W substituting for Ta in LaTaO4 (lanthanum tantalate) (space group P21/c, #14) was studied in ML-DD-RSH-CAM (remark: further charges may be stable), where its ε(0/-) − E_v equals 4.70 eV.

O on P's site in Sr3P14 (space group P21/c) was studied in ML-DD-RSH-CAM (remark: further charges may be stable), where its ε(0/-) − E_v equals 1.80 eV.

A Be-site vacancy in BeLiN (space group P21/c, #14) was studied in ML-HSE (remark: further charges may be stable), where its ε(0/-) − E_v equals 1.37 eV.

N substituting for S in BaS3 (barium trisulfide) (space group P-421m, #113) was studied in ML-HSE (remark: further charges may be stable), where its ε(0/-) − E_v equals 1.73 eV.

A N-site vacancy in BaGe6N8 (space group Imm2, #44) was studied in ML-HSE (remark: further charges may be stable), where its ε(0/-) − E_v equals 2.77 eV.

Within ML-r²SCAN with HSE06 band edges, Al substituting for Ge in kesterite Ag2GeSe4Zn (remark: further charges may be stable) is found to have an ε(0/-) − E_v of 0.04 eV.

Within ML-HSE, Mn substituting for Sc in AgBaScSe3 (space group P21/m, #11) (remark: further charges may be stable) is found to have an ε(0/-) − E_v of 0.03 eV.

Within ML-r²SCAN with HSE06 band edges, Fe substituting for Zn in trirutile zinc antimonate (remark: further charges may be stable) is found to have an ε(0/-) − E_v of 3.53 eV.

A Sb-site vacancy in BeSb2Sr2 (space group P42/mcm, #132) was studied in ML-HSE (remark: further charges may be stable), where its ε(0/-) − E_v equals 0.93 eV.

Ni substituting for Mg in rock salt magnesium oxide was studied in ML-PBE0 (remark: further charges may be stable), where its ε(0/-) − E_v equals 5.87 eV.

N substituting for Se in CsSe3Sn (space group P-1, #2) was studied in ML-r²SCAN+rVV10 with HSE06 band edges (remark: further charges may be stable), where its ε(0/-) − E_v equals 1.49 eV.

Within ML-HSE, a Mg antisite on the Sc site in Mg3S4Sc6Te8 (space group C2/m, #12) (remark: further charges may be stable) is found to have an ε(0/-) − E_v of 0.02 eV.

A Na-site vacancy in Mo4Na3O16Rb5 (space group P1, #1) was studied in ML-r²SCAN with HSE06 band edges (remark: further charges may be stable), where its ε(0/-) − E_v equals 1.72 eV.

Within ML-r²SCAN with HSE06 band edges, an Ag-site vacancy in Ag5Ba2LaS6 (space group C2/m, #12) (remark: further charges may be stable) is found to have an ε(0/-) − E_v of 0.08 eV.

Within ML-r²SCAN+rVV10 with HSE06 band edges, an As-site vacancy in As4GeMg2Sn (space group I-4, #82) (remark: further charges may be stable) is found to have an ε(0/-) − E_v of 0.76 eV.

N substituting for S in AgInMg2S4 (space group I-42m, #121) was studied in ML-HSE (remark: further charges may be stable), where its ε(0/-) − E_v equals 0.91 eV.

Within ML-r²SCAN with HSE06 band edges, Pd on S's site in PbWS4 (space group I41/a) (remark: further charges may be stable) is found to have an ε(0/-) − E_v of 1.15 eV.

Within ML-DD-RSH-CAM, Ag on Ga's site in Ga4GeAs2Te (space group I-42m) (remark: further charges may be stable) is found to have an ε(0/-) − E_v of 0.19 eV.

Within ML-HSE, Cu on Zn's site in ZnTe (space group F-43m) (remark: further charges may be stable) is found to have an ε(0/-) − E_v of 0.23 eV.

Within ML-r²SCAN with HSE06 band edges, Ni on Ca's site in Ca2CdO3 (space group P-3m1) (remark: further charges may be stable) is found to have an ε(0/-) − E_v of 3.73 eV.

S on Al's site in Al2SiS (space group I-42d) was studied in ML-r²SCAN with HSE06 band edges (remark: further charges may be stable), where its ε(0/-) − E_v equals 0.87 eV.

Al substituting for Si in Cu2S3SiTeZn (space group Cm, #8) was studied in ML-r²SCAN with HSE06 band edges (remark: further charges may be stable), where its ε(0/-) − E_v equals 0.08 eV.

P substituting for S in SnS2 (tin disulfide) (space group P63mc, #186) was studied in ML-r²SCAN+rVV10 with HSE06 band edges (remark: further charges may be stable), where its ε(0/-) − E_v equals 1.21 eV.

The Ge self-interstitial in As2BeGe (space group Pna21, #33) was studied in ML-HSE (remark: further charges may be stable), where its ε(0/-) − E_v equals 1.08 eV.